# Properties predicted by machine learning for known or invented materials (not calculations)

We ran ML-r2SCAN on La8Mg3Sb4RuAu (P-3m1, No. 164) and found that its E_f is -0.85 eV per atom.
We ran ML-r2SCAN on Y12Al3Co2Rh (C2/m) and found that its bulk modulus B is 55 GPa.
When Ba2SrCa3Te6 (C2/m, No. 12) is calculated with ML-r2SCAN+rVV10, the hole effective mass m_p* is 0.62 m0.
When the TaReTe4 homobilayer is calculated with ML-r2SCAN+rVV10 (remark: this method failed a lab check), the energy per unit area required to separate the layers is 0.347 J/m².